Machine-learning estimates, not calculations

With surrogate HSE06, we obtain for a Be–Al defect pair (Be_Zr–Al_Zr) in monoclinic O2Zr a binding energy of the complex (positive if bound) for Al_Zr^× + Be_Zr^• → (Al_Zr–Be_Zr)^• of 1.34 eV.